## Lu(OH)2Cl in No. 11
ML-r2SCAN+rVV10 results
vibrational free energy (200 K): 129.6 meV/atom